Estimates, from a fitted model

Columns: ML-estimated mean atomic volume [Å³/atom]; ML-estimated energy of formation [eV per atom]; ML-estimated bulk modulus B [GPa]; ML-estimated thermal conductivity [W/(m K)]; ML-estimated Knoop hardness [HV]
LiAsCl6 24, -0.96, 13, 1.39, 99
Sc2RuH6 8.4, -0.54, 100, 8.4, 564
Ca3As2O8 12.6, -2.61, 90, 2.96, 459
NaPb4ClO4 21, -1.30, 25, 1.20, 168
B4SbF9 15.4, -2.56, 8, 1.92, 260
Ca2TiO3F2 12.9, -3.66, 90, 3.05, 455
H5Si7Cl2O 17.9, -0.40, 17, 3.36, 268
KPdFeS3 23, -0.78, 24, 2.91, 154
PrZn2 (space group Fd-3m, cubic) 22, -0.39, 55, 11.4, 290
MnH7C5SeIN2 13.6, -0.15, 14, 1.77, 170
TaH5C3OI4.75Cl0.25 22, -0.37, 10, 1.26, 166
Dy3Sb5O12 16.2, -2.42, 64, 2.10, 425
Si2Ru (space group Fm-3m, cubic) 14.0, -0.45, 200, 24.6, 1149
ordered Rb0.3Na0.7 54, 0.02, 4.7, 38.3, 16.9
YC3O5N9H2 13.3, -0.43, 22, 3.11, 219
As2GaLi2Na 19.3, -0.66, 38, 2.29, 382
Ga11H8Cl2 16.9, -0.19, 26, 3.28, 211
In0.8Sn0.2Bi2Te4 33, -0.27, 35, 0.61, 61
Ba2LaAg5O6 17.6, -1.61, 75, 0.82, 316
V3Ir5 13.9, -0.42, 280, 20.8, 752
KMnCu4P3O13 11.8, -1.95, 90, 2.70, 660
Fe0.87Co0.13V2O4 10.7, -2.28, 160, 5.3, 856
BaZnGeH2O5 12.5, -1.99, 65, 1.74, 417
LuLa2ClO4 17.5, -3.68, 90, 3.09, 415